Machine-learning estimates, not calculations

Fe(110) grown on Nb6C5(11-1) by estimated r2SCAN+rVV10 => work of separation 3.73 J/m²
Pt(111) grown on CdSnAs2(110) by estimated r2SCAN+rVV10 (remark: this method failed a lab check: work of separation) => work of separation 2.64 J/m²